Ba₂MoO₅ [C2/m]; ML-r²SCAN; static dielectric constant κ: 11.2